Estimates from a network trained on simulations for known or invented materials (not first-principles results).

With ML-HSE06+D3, we obtain for NaZrSi3 (space group Pnma) a predicted band gap of 0.00 eV. With ML-r2SCAN+rVV10, we obtain for a (101) slab of W8V (space group #139) a work function of 4.19 eV. With ML-r2SCAN+rVV10 with HSE06 band edges, we obtain for monolayer TiS3 on TiS2 (remark: this method failed a lab check) an electron barrier of 0.88 eV. Calculations on platinum containing dissolved lanthanum at 400 kelvin with ML-r2SCAN meta-GGA yield a free energy of segregation to grain boundaries of -1.42 eV.